Estimates, from a fitted model

For each compound: ML-estimated Debye temperature [kelvin]; ML-estimated formation enthalpy [eV atom⁻¹]; ML-estimated atomic volume [Å^3]; ML-estimated room-temperature thermal conductivity [W/(m K)]; ML-estimated melting point [K]
HfAl0.9Zn2.1 | 370 -0.40 16.4 45.9 1488
V0.07Ta0.93B2 | 670 -0.67 8.8 64 3272
B3Mo5 | 590 -0.39 11.6 40.5 2670
Hf2Cd | 250 -0.13 22 23.4 1822
TaRh2B2 | 330 -0.59 11.1 13.5 1954
Zn7Bi8Ru9 | 240 0.00 19.0 7.1 1168
Ta3Si | 280 -0.35 16.7 12.5 2625
Ca3AlAs3 | 320 -1.17 25 1.94 1648
ZrPt2 | 250 -1.02 17.0 14.3 2203
WAs [#62] | 370 -0.11 16.1 10.0 1861
Ru3Ag7 | 270 0.31 16.0 36.8 1355
SnTe6H14S2F4 | 160 -0.55 17.3 1.15 452
V4Re2Te8 [R-3] | 170 -0.35 23 2.02 1248
Sb2Co3As | 360 -0.24 15.7 18.0 1382
BaAg2Mg2Ge2 | 270 -0.37 23 5.1 1162
LuSn2 | 230 -0.57 25 24.2 1346